# A fitted model's guesses for known or invented materials (not first-principles results)

W3In [Fmm2]
functional: ML-r²SCAN+rVV10
predicted band gap: 0.00 eV

CaGd2O6Zr [R3]
functional: ML-HSE
electronic permittivity: 3.77

LaInO3/CaZrO3 heterojunction, strained to Sr0.5Pb0.5HfO3 (001)
functional: an ML model of a dielectric-dependent hybrid with spin–orbit coupling
remark: this method failed a lab check
hole barrier from the first layer into the second: 0.63 eV

bilayer AgBiP2S6
functional: ML-r²SCAN+rVV10
remark: this method failed a lab check
work of separation: 0.267 J/m²

LaRh2 contact to AlN(000-1)
functional: ML-r²SCAN with HSE06 band edges
remark: this method failed a lab check
electron barrier: 2.63 eV

Pm-3m KZnF3(110) grown on P63/m PrBr3(10-10)
functional: ML-r²SCAN+rVV10 with HSE06 band edges
remark: 4f levels left out
valence offset (film less substrate): -1.96 eV

C18H24MgN2O10 [P-1]
functional: ML-r²SCAN+rVV10
predicted band gap: 2.99 eV

In3Ta/SiO2
functional: ML-r²SCAN
remark: a learned potential made the glass; this method failed a lab check
effective work function: 4.16 eV

Pm-3m KNiF3(110) with a Fm-3m Al(100) overlayer
functional: ML-r²SCAN+rVV10 with HSE06 band edges
remark: this method failed a lab check
electron barrier: 1.84 eV

Br4Cs2Zn [P21/m]
functional: ML-r²SCAN+rVV10
formation energy: -1.68 eV per atom

HfSe3Tl2 [P21/m], hafnium-site niobium
functional: ML-HSE
remark: further charges may be stable
transition level above valence band (0/-1): 0.66 eV

CaMnZnP2 [P21/m], (110) surface
functional: ML-r²SCAN
ionization potential: 4.00 eV

P-1 Mg2V2O7(001) with an I41/amd Sn(100) overlayer
functional: ML-r²SCAN+rVV10 with HSE06 band edges
remark: this method failed a lab check
electron barrier: 0.44 eV

O8Rb2Ti3 [C2/m]
functional: ML-r²SCAN+rVV10
predicted band gap: 1.89 eV

Rb2Pt(OH)6 [P-3]
functional: ML-r²SCAN and r²SCAN+rVV10
static dielectric constant: 5.87

Cu2MgSiTe4 [I-42m], (101) surface plane
functional: ML-r²SCAN
ionization potential: 5.10 eV

SrSi2 [Pnma], (001) surface
functional: ML-r²SCAN
ionization potential: 3.29 eV

CrMnNbTa [F-43m]
functional: ML-r²SCAN
formation energy: 0.05 eV per atom

P-43m Cu3TaSe4(100) with a P63/mmc Mg(0001) overlayer
functional: ML-r²SCAN+rVV10 with HSE06 band edges
remark: this method failed a lab check
electron barrier: 0.71 eV

MoN3Ta [Cc]
functional: ML-r²SCAN
formation energy: -0.89 eV per atom

Cl2FGa [Immm], (010) surface plane
functional: ML-r²SCAN
ionization potential: 8.56 eV

Ar2Se6SiTe2 [Cmce]
functional: ML-r²SCAN
mean lattice thermal conductivity with one isotope of each element at 300 K by the Boltzmann equation in r2SCAN: 0.60 W/(m K)

(SiO2)0.81(Y2O3)0.19 glass
functional: an ML model of a learned potential
density: 3.17 g/cm³

ordered In0.5Al0.5Sb [P-4m2], indium-site magnesium
functional: ML-DD-RSH-CAM
remark: further charges may be stable
transition level above valence band (0/-1): 0.01 eV